Surrogate-model predictions for possibly hypothetical materials (not calculations).

ML-r²SCAN+rVV10 predicts that ruthenium aluminide (100)/rubidium germanium iodide (100), coincidence cell 3 (remark: this method failed a lab check) has a work of separation of 2.30 J/m². ML-r²SCAN+rVV10 predicts that hexagonal boron nitride (0001)/iridium oxide (110) (remark: this method failed a lab check) has a work of separation of 0.46 J/m². ML-r²SCAN+rVV10 gives silica(001) [P4<sub>1</sub>2<sub>1</sub>2]/Bi<sub>2</sub>Te<sub>2</sub>S(0001) (remark: this method failed a lab check) a work of separation of 0.58 J/m². ML-r²SCAN+rVV10 gives tungsten disilicide (110)/zinc germanium nitride (010) (remark: this method failed a lab check) a work of separation of 2.28 J/m². ML-r²SCAN+rVV10 gives R-3m Ba2NF(0001) on P63/mmc MoS2(0001), fit 2 (remark: this method failed a lab check) a work of separation of 0.50 J/m². ML-r²SCAN+rVV10 predicts that Mo<sub>3</sub>B<sub>2</sub>(100)/copper aluminum diselenide (101) (remark: this method failed a lab check) has a work of separation of 2.24 J/m². ML-r²SCAN+rVV10 gives P63mc GaN(11-20) on P-4m2 AlInP2(100) [zincblende (110)] (remark: this method failed a lab check) a work of separation of 1.47 J/m². ML-r²SCAN+rVV10 gives rhenium(10-11)/tribarium silicate (110) (remark: this method failed a lab check) a work of separation of 1.64 J/m².